Estimated by a model fitted to DFT

α-Al2O3 [R-3c], B on Al's site next to interstitial Na by estimated HSE06 → binding energy (attraction positive) for B_Al(-2) + Na_i(-1) → B_Al–Na_i(-3) 1.74 eV
wurtzite ZnO, Ag on the Zn sublattice next to a vacancy on the O sublattice by ML-predicted HSE06 → complex binding energy for total charge +2 0.74 eV